Rough figures, taken from calculations and perturbed at random.

For reference, the approximate r2SCAN+rVV10 with HSE06 band edges CBO (film − the substrate) for a monoclinic V2O5(001)/orthorhombic KAuO2(011) heterostructure is about -1.43 eV.
The approximate HSE06 hybrid DFT prediction for the partition energy ΔE_part (Si0.5Ge0.5 − Ge) of interstitial copper at the interface of Si0.5Ge0.5 grown on (001)-oriented germanium (1.55×10¹⁴ per cm²) (remark: another sort of site lies lower; the alloy is an ordered stand-in) is about -0.31 eV.
As for a-Ti0.50Si0.50/Si (contact sample 14, dopant: Sb_Si, plane 2, site 1, NN: 4 Si), the electron Schottky barrier shift Δφ_Bn with approximate r2SCAN (VASP, relaxed) comes out at about 0.0 eV.
The approximate r2SCAN (Ansatz, relaxing) data give the segregation energy per defect for a Σ3(111) boundary in iridium containing an interstitial carbon impurity at site 1 as about -0.6 eV.
For the ε(+2/+1) − E_v of a N–vacancy defect pair (N(O)–V(Al)) in theta-aluminum oxide (C2/m) (remark: N_O–v_Al(+2) can rearrange into a lower defect; N_O–v_Al can rearrange into a lower defect), approximate r2SCAN meta-GGA yields about 0.7 eV.
Estimated grain-boundary segregation free energy ΔG_seg for the Cu host with S solute at T = 800 K (approximate r2SCAN meta-GGA): -0.83 eV.
Applied to a Sc–vacancy defect pair (Sc(Mg)–V(O)) in magnesia, approximate PBE0 gives the ε(+3/+2) − E_v as about 2.3 eV.
In the case of a Ga–N defect pair (Ga(Hf)–N(O)) in ordered Hf0.5Zr0.5O2 (Pc, an ordered alloy), the E_b for (Ga(Hf)-N(O))[−2] formed from Ga(Hf)[−1] + N(O)[−1] (isolated defects minus complex) from approximate HSE06 hybrid DFT is -0.01 eV.
